Machine-learning estimates, not calculations

- tetragonal zirconium(IV) oxide (P42/nmc, tetragonal), Mo diffusing interstitially, q=+2: ML-predicted r2SCAN meta-GGA migration barrier 2.23 eV
- AlAs (F-43m), Si migration by the interstitial mechanism, zinc-blende, charge +4: ML-predicted r2SCAN meta-GGA migration barrier 1.93 eV